Learned estimates of DFT results for materials that may not exist (not simulated directly).

1. ScAl₃/InAlAs₂(001) interface: ML-DFT (r2SCAN) areal energy density of the interface 0.45 J m⁻²
2. MgAg on 3C-SiC(001): ML-DFT (r2SCAN) areal energy density of the interface 1.93 J m⁻²
3. YGa₆/c-BN(110) interface: ML-DFT (r2SCAN) areal energy density of the interface 3.03 J m⁻²
4. VP on GaAs(110): ML-DFT (r2SCAN) areal energy density of the interface 1.55 J m⁻²
5. HfGe₂/SiGe(100) interface: ML-DFT (r2SCAN) areal energy density of the interface 0.97 J m⁻²
6. WGe2 on 6H-SiC(0001): ML-DFT (r2SCAN) areal energy density of the interface 2.06 J m⁻²
7. ZrNi₂Si₂/F-terminated diamond(111) interface: ML-DFT (r2SCAN) areal energy density of the interface -3.89 J m⁻²
8. YAu/Si(100) interface, with Cl segregated at the interface: ML-DFT (r2SCAN) areal energy density of the interface -0.13 J m⁻²
9. VIr/InGaAs₂(110) interface: ML-DFT (r2SCAN) areal energy density of the interface 1.14 J m⁻²
10. NbIr/3C-SiC(100) interface: ML-DFT (r2SCAN) areal energy density of the interface 1.65 J m⁻²
11. MoN/F-terminated diamond(110) interface: ML-DFT (r2SCAN) areal energy density of the interface -6.18 J m⁻²
12. ZrC/CdTe(001) interface: ML-DFT (r2SCAN) areal energy density of the interface 0.62 J m⁻²
13. NbH₂/ZnO(101̄0) interface: ML-DFT (r2SCAN) areal energy density of the interface 0.03 J m⁻²
14. LaSn3 on Ge(001): ML-DFT (r2SCAN) areal energy density of the interface 0.28 J m⁻²
15. TiCu/Si(100) interface, with Be segregated at the interface: ML-DFT (r2SCAN) areal energy density of the interface -0.22 J m⁻²
16. ZrRu2 on GaN(10-10): ML-DFT (r2SCAN) areal energy density of the interface 0.90 J m⁻²
17. Ti2AlC on AlP(110): ML-DFT (r2SCAN) areal energy density of the interface 0.21 J m⁻²
18. Ga/ZnO(101̄0) interface: ML-DFT (r2SCAN) areal energy density of the interface 0.52 J m⁻²
19. Ta₂Ni/O-terminated diamond(100) interface: ML-DFT (r2SCAN) areal energy density of the interface -3.64 J m⁻²
20. TaPt₃/CdTe(110) interface: ML-DFT (r2SCAN) areal energy density of the interface 1.13 J m⁻²
21. VNi₂/AlN(0001) interface: ML-DFT (r2SCAN) areal energy density of the interface 2.64 J m⁻²
22. MgCu₂/InAs(110) interface: ML-DFT (r2SCAN) areal energy density of the interface 0.47 J m⁻²
23. Pd₃Pb/c-BN(110) interface: ML-DFT (r2SCAN) areal energy density of the interface 3.76 J m⁻²
24. CuS on GaN(0001): ML-DFT (r2SCAN) areal energy density of the interface 1.45 J m⁻²
25. ZrB₁₂/ZnSe(001) interface: ML-DFT (r2SCAN) areal energy density of the interface 1.49 J m⁻²
26. ScPd2Ga on GaSb(001): ML-DFT (r2SCAN) areal energy density of the interface 0.51 J m⁻²
27. Be/CdTe(110) interface: ML-DFT (r2SCAN) areal energy density of the interface 1.70 J m⁻²
28. Cu₂Sb/AlP(110) interface: ML-DFT (r2SCAN) areal energy density of the interface 0.92 J m⁻²
29. Ti₂Ga₃/InAlP₂(001) interface: ML-DFT (r2SCAN) areal energy density of the interface 0.39 J m⁻²
30. Zr₂Ga/Ge(111) interface: ML-DFT (r2SCAN) areal energy density of the interface -0.25 J m⁻²
31. PdSi/CdSe(0001̄) interface: ML-DFT (r2SCAN) areal energy density of the interface 0.74 J m⁻²
32. Mo3Si on 4H-SiC(000-1): ML-DFT (r2SCAN) areal energy density of the interface 2.21 J m⁻²